Learned estimates of DFT results for possibly hypothetical materials:

Formula & Theory & Remark & Hole barrier from the first layer into the second [eV] \\
\hline
InAs/In0.4375Al0.4375Ga0.125As on InP(001) & ML-HSE06 + spin-orbit coupling & this method failed a lab check & 0.36 \\
GaAsSb (93.75% Sb)/In₀.₆₈₇₅Ga₀.₃₁₂₅As₀.₅Sb₀.₅, (001) orientation, at the in-plane lattice constant of GaSb & ML-HSE06 + spin-orbit coupling & this method failed a lab check & 0.17 \\
In₀.₅Al₀.₀₆₂₅Ga₀.₄₃₇₅As₀.₇₅P₀.₂₅/AlSb, (001) orientation, at the in-plane lattice constant of InP & ML-HSE06 + spin-orbit coupling & this method failed a lab check & -0.53 \\
In₀.₃₁₂₅Ga₀.₆₈₇₅As₀.₄₃₇₅P₀.₅₆₂₅/InGaP (93.75% In), (001) orientation, at the in-plane lattice constant of GaAs & ML-HSE06 + spin-orbit coupling & this method failed a lab check & 0.10 \\
Al₀.₄₃₇₅Ga₀.₅₆₂₅P₀.₈₁₂₅Sb₀.₁₈₇₅/InAlP (18.75% In), (001) orientation, at the in-plane lattice constant of GaAs & ML-HSE06 + spin-orbit coupling & this method failed a lab check & 0.64 \\
AlGaSb (62.5% Al)/GaAsP (56.25% P), (001) orientation, at the in-plane lattice constant of GaAs & ML-HSE06 + spin-orbit coupling & this method failed a lab check & 1.02 \\
CdSe/InAlAs (68.75% In), (110) orientation, at the in-plane lattice constant of InAs & ML-HSE06 + spin-orbit coupling & this method failed a lab check & -0.76 \\
In0.1875Al0.4375Ga0.375As/Al0.375Ga0.625As0.6875P0.3125 on InP(001) & ML-HSE06 + spin-orbit coupling & this method failed a lab check & -0.05 \\
InGaAs (6.25% In)/In₀.₃₇₅Al₀.₆₂₅As₀.₆₂₅P₀.₃₇₅, (110) orientation, at the in-plane lattice constant of GaAs & ML-HSE06 + spin-orbit coupling & this method failed a lab check & 0.41 \\
InAlAs (18.75% In)/InGaP (43.75% In), (001) orientation, at the in-plane lattice constant of AlAs₀.₃₁₂₅Sb₀.₆₈₇₅ & ML-HSE06 + spin-orbit coupling & this method failed a lab check & -0.13 \\
Al₀.₆₂₅Ga₀.₃₇₅As₀.₀₆₂₅Sb₀.₉₃₇₅/InP, (001) orientation, at the in-plane lattice constant of InP & ML-HSE06 + spin-orbit coupling & this method failed a lab check & 1.01 \\
CdSTe (25% Te)/Al₀.₇₅Ga₀.₂₅As₀.₅₆₂₅Sb₀.₄₃₇₅, (001) orientation, at the in-plane lattice constant of InP & ML-HSE06 + spin-orbit coupling & this method failed a lab check & -0.79 \\